Machine-learning estimates, not calculations

## ZnGa₂O₄(110)/GeS(001) junction
ML-estimated r2SCAN+rVV10 results
W_sep: 0.7 J/m^2

## Im-3m Cr(110) on P4mm PbTiO3(100)
ML-estimated r2SCAN+rVV10 results
remark: this method failed a lab check: work of separation
W_sep: 2.3 J/m^2

## Ru₇B₃(0001)/CaH₂(100) junction
ML-estimated r2SCAN+rVV10 results
remark: this method failed a lab check: work of separation
W_sep: 2.8 J/m^2

## rhombohedral CuAlO₂(01-12)/LaCuOSe(102) junction
ML-estimated r2SCAN+rVV10 results
W_sep: 0.8 J/m^2

## C2/m NbAs2(20-1) on P63/mmc Sc2O2S(0001)
ML-estimated r2SCAN+rVV10 results
remark: this method failed a lab check: work of separation
W_sep: 0.6 J/m^2

## ZrRu(100)/Tb(0001) junction
ML-estimated r2SCAN+rVV10 results
W_sep: 4.3 J/m^2

## Ti₃AlN(111)/Pt₂Si(100) junction
ML-estimated r2SCAN+rVV10 results
W_sep: 4.1 J/m^2

## LaNi₂(111)/Sb(0001) junction
ML-estimated r2SCAN+rVV10 results
W_sep: 1.6 J/m^2

## PbTe(110)/YNiSb(100) junction
ML-estimated r2SCAN+rVV10 results
W_sep: 1.2 J/m^2

## BaZnOS(010)/ZnAl₂Te₄(100) junction
ML-estimated r2SCAN+rVV10 results
W_sep: 0.2 J/m^2

## cubic CdS(111)B/BiF₃(101) junction
ML-estimated r2SCAN+rVV10 results
W_sep: 0.6 J/m^2

## AuZn(100)/TiSi(210) junction
ML-estimated r2SCAN+rVV10 results
W_sep: 2.2 J/m^2

## Mg(0001) on CoSi2(110) (fluorite structure)
ML-estimated r2SCAN+rVV10 results
remark: this method has passed no lab check, and failed one on pairs that react
W_sep: 2.2 J/m^2

## HfSiS(001)/Pd₂Ge(11-21) junction
ML-estimated r2SCAN+rVV10 results
W_sep: 0.9 J/m^2

## ScAl₃(111)/CuInS₂(103) junction
ML-estimated r2SCAN+rVV10 results
remark: this method failed a lab check: work of separation
W_sep: 1.6 J/m^2

## Fm-3m Pb(111) on P-3m1 TiTe2(0001)
ML-estimated r2SCAN+rVV10 results
W_sep: 0.6 J/m^2

## Pnnm Bi2O2S(110) on P63/mmc WSe2(0001)
ML-estimated r2SCAN+rVV10 results
W_sep: 0.3 J/m^2

## Fm-3m LaH2(111) on P6/mmm ScB2(11-20)
ML-estimated r2SCAN+rVV10 results
W_sep: 2 J/m^2

## interface between Al(111) and ZnO(11−20)
ML-estimated r2SCAN+rVV10 results
remark: this method failed a lab check: a work of adhesion's change between two substrates
W_sep: 1.7 J/m^2

## R-3 Y6WO12(10-11) on R-3m RbNdSe2(10-14)
ML-estimated r2SCAN+rVV10 results
W_sep: 1.2 J/m^2

## Hf₃Si₂(100)/NaN₃(01-12) junction
ML-estimated r2SCAN+rVV10 results
remark: this method failed a lab check: work of separation
W_sep: 1.4 J/m^2

## Cu₃Sn(001)/ScRh₃(100) junction
ML-estimated r2SCAN+rVV10 results
W_sep: 3.6 J/m^2

## Na₂Se(110)/CaTiO₃(001) junction
ML-estimated r2SCAN+rVV10 results
W_sep: 0.6 J/m^2

## PdCu₃(100)/PtGe₂(010) junction
ML-estimated r2SCAN+rVV10 results
W_sep: 2.8 J/m^2

## interface between Pd(111) and LaGaO₃(010)
ML-estimated r2SCAN+rVV10 results
remark: this method failed a lab check: a work of adhesion's change between two substrates
W_sep: 1.9 J/m^2

## Co₂Si(001)/W₅Si₃(101) junction
ML-estimated r2SCAN+rVV10 results
W_sep: 4.2 J/m^2

## P6/mmm TaB2(0001) on I-42m Cu2CdSiTe4(103)
ML-estimated r2SCAN+rVV10 results
remark: this method failed a lab check: work of separation
W_sep: 2.8 J/m^2

## P-6m2 MoP(0001) on P-43m Cu3VSe4(110)
ML-estimated r2SCAN+rVV10 results
remark: this method failed a lab check: work of separation
W_sep: 2.1 J/m^2

## MoC(11-20)/Ti₃Al(0001) junction
ML-estimated r2SCAN+rVV10 results
W_sep: 5.6 J/m^2

## Cu₂MgSiSe₄(010)/LiNbO₂(0001) junction
ML-estimated r2SCAN+rVV10 results
W_sep: 0.5 J/m^2

## MoB(001)/Rb₂Se(110) junction
ML-estimated r2SCAN+rVV10 results
remark: this method failed a lab check: work of separation
W_sep: 0.8 J/m^2

## HfTe₃(001)/Ge(110) junction
ML-estimated r2SCAN+rVV10 results
remark: this method failed a lab check: work of separation
W_sep: 0.6 J/m^2